ML-r²SCAN predicts that the (010) surface of La2Pt (space group Pnma) has a surface energy per unit area of 0.81 J/m2.

ML-r2SCAN+rVV10 predicts that the (310) surface of Pt3La (space group Pm-3n) has a surface energy per unit area of 1.64 J/m2.

ML-r²SCAN predicts that a rhombohedral Pd3S8(10-11) slab (space group R-3) has a surface energy per unit area of 0.35 J/m2.

ML-r²SCAN gives a cubic LaSb(111) slab (space group Fm-3m) a surface energy per unit area of 1.28 J/m2.

ML-r2SCAN+rVV10 predicts that the (100) surface of Cs2Ag2Cd (space group Immm) has a surface energy per unit area of 0.28 J/m2.

ML-r²SCAN predicts that an orthorhombic W2CI3(141) slab (space group Ibam) has a surface energy per unit area of 0.03 J/m2.

ML-r2SCAN+rVV10 predicts that a monoclinic CsRbGeS3(001) slab (space group C2/m) has a surface energy per unit area of 0.23 J/m2.

ML-r²SCAN gives a hexagonal Fe4NiLi(11-20) slab (space group P-6) a surface energy per unit area of 1.84 J/m2.

ML-r²SCAN predicts that a tetragonal TaNi12SiZn2(001) slab (space group I4/mmm) has a surface energy per unit area of 2.26 J/m2.

ML-r²SCAN gives an orthorhombic Ta3N5(100) slab a surface energy per unit area of 1.37 J/m2.

ML-r2SCAN+rVV10 gives the (001) surface of Y6CsI10 (space group P-1) a surface energy per unit area of 0.16 J/m2.

ML-r²SCAN gives an orthorhombic Er2InTe(111) slab (space group Cmcm) a surface energy per unit area of 0.72 J/m2.